Estimates for ideal, clean interfaces

I4mm Pb2ZrTiO6(100) [perovskite (110)] on F-43m LiZnP(110); ML-estimated r²SCAN+rVV10; work of separation 1.4 J/m²